Rough figures, taken from calculations and perturbed at random.

With the approximate PBE0 functional, the (-1/0) defect level above the top of the valence band for a gallium atom occupying an aluminum lattice site next to a magnesium atom occupying an aluminum lattice site (GaAl–MgAl) in AlN works out to about 1.20 eV.
The E_b (neutral defects, positive means attraction) that approximate hybrid DFT (HSE06) assigns to a gallium atom occupying a cadmium lattice site next to hydrogen at an interstitial site (Ga_Cd–Hᵢ) in CdTe is 1.2 eV.
This section concerns Ti₃Cu₄ on top of Si(001) (remark: this method failed its lab check), whose p-type Schottky barrier in approximate r2SCAN with HSE06 band edges is about 0.86 eV.
At the approximate r2SCAN+rVV10 with HSE06 band edges level, the conduction-band offset (top layer minus the bottom layer) for the Mo₀.₇₅W₀.₂₅Se₂/MoSeTe vdW heterojunction is about -0.50 eV.
Within approximate DFT (r2SCAN), the energy at the Si site in bulk Si₀.₇₅Ge₀.₂₅ relative to the main interface site for arsenic occupying germanium or silicon sites at the interface of silicon grown on (001)-oriented Si₀.₇₅Ge₀.₂₅ (1.66×10¹⁴ per cm²) (remark: the alloy is an ordered stand-in) comes to 0.01 eV.
Using approximate DFT (r2SCAN), we find that the E_b (Se_Si•• + Sn_Si× ⇌ (Se_Si-Sn_Si)••, positive means attraction) for selenium at a substitutional site next to tin at a substitutional site (SeSi–SnSi) in Si is 0.88 eV.
If approximate DFT (r2SCAN) is used for a nitrogen atom occupying an oxygen lattice site next to a silicon atom occupying an aluminum lattice site (NO–SiAl) in rhombohedral LaAlO₃, the resulting (0/+1) defect level above the top of the valence band is about 1.4 eV.
The conduction-band offset (second layer minus the first layer) for β-Al0.5In0.5GaO3/β-Al0.75In0.25GaO3 on β-Ga2O3(001), according to approximate dielectric-dependent hybrid + spin-orbit coupling, is 0.72 eV.
At the approximate hybrid DFT (HSE06) level, the energy change on moving the impurity from the main interface site to the Si site in the second atomic layer of Si₀.₇₅Ge₀.₂₅ for beryllium substituted for germanium or silicon at the interface of Si₀.₇₅Ge₀.₂₅ grown on Si(001) (1.69×10¹⁴ per cm²) (remark: the alloy is an ordered stand-in) is about 0.0 eV.
Property: ideal work of separation with unrelaxed surfaces; system: CaTa on amorphous Al2O3 (remark: a learned potential made the glass); approximate DFT (r2SCAN) value: about 2.70 J m-2.
If approximate DFT (r2SCAN) is used for V_Ti-mediated Mg_Ti diffusion in orthorhombic TiSi₂ (Fddd, no. 70, C54) (remark: 2 of the search's elastic bands or relaxations gave no result, which could hide a lower path), the resulting 3D migration barrier is 4.23 eV.
The table lists the approximate r2SCAN+rVV10 with HSE06 band edges valence-band offset (film minus the substrate) for F-43m BN(111)B on Pnma PbCl2(001) as about 1.73 eV.
Approximate DFT (r2SCAN) | Beᵢ migration in AlAs (2+ charge state) | 3D migration barrier | about 1.4 eV
Modelling the PbI₂/In2Se3-down vdW heterojunction (remark: this method failed a lab check: barrier for holes) with approximate r2SCAN+rVV10 with HSE06 band edges, one finds that the valence-band offset (bottom layer minus the top layer) is 0.9 eV.
Using approximate DFT (r2SCAN), we find that the ΔE_seg per defect for a (31-40) ruthenium grain boundary with carbon in interstice 2 and the host atoms removed from the spacious site and the compressed site is -1.1 eV.
Next is V_Si-mediated P_Si diffusion in hexagonal SiC (P6₃mc, no. 186, 4H, 1+ charge state) (remark: The program warned of excitonic_instability at the lowest form or on the highest hop, so an electronic state may not be the lowest; At the highest saddle the closed shell isn't the lowest electronic state; If the spin changes on the way, to 2 unpaired electrons, the barrier in r2SCAN could be as low as 5.53 eV; If the spin changes on the way, to 2 unpaired electrons, the barrier in HSE06 could be as low as 6.24 eV), where approximate hybrid DFT (HSE06) puts the migration barrier in the (0 0 1) plane at about 7.1 eV.
Checked the approximate r2SCAN+rVV10 with HSE06 band edges conduction-band offset (top layer minus the bottom layer) for the MoSeS/MoSSe vdW heterojunction and got about -0.65 eV.
